Ag2HgTiS4 (space group I-4) by ML-r2SCAN => elastic constant (C66) 18 GPa
Ra3Mg2 (space group P2_1/m) by ML-r2SCAN => elastic constant (C66) 8 GPa
MgNiZrO4 (space group P4_122) by ML-r²SCAN+U => elastic constant (C66) 44 GPa
ordered Ba0.5Ca1.5Bi4PtRh (space group P1) by ML-r²SCAN+rVV10 => elastic constant (C66) 24 GPa
Ti3VSn2 (space group Cmmm) by ML-r2SCAN => elastic constant (C66) 45 GPa
Hg3Ta2(NO4)F10 (space group Fdd2) by ML-r²SCAN+rVV10 => elastic constant (C66) 12 GPa
Ce5Mo2O12 (space group Pmn21) by ML-r²SCAN+U => elastic constant (C66) 59 GPa
CsRbBa3IrTa3O13 (space group Amm2) by ML-r²SCAN+rVV10 => elastic constant (C66) 78 GPa
CeSc2Cr2NiTe3 (space group Cmcm) by ML-r²SCAN+rVV10 => elastic constant (C66) 40 GPa
Tb7TiAl18Os12 (space group Ibam) by ML-r2SCAN => elastic constant (C66) 83 GPa
SrNiPtSi2 (space group P2/m) by ML-r2SCAN => elastic constant (C66) 48 GPa
ScZnAg5Au3 (space group P4_2/nmc) by ML-r2SCAN => elastic constant (C66) 28 GPa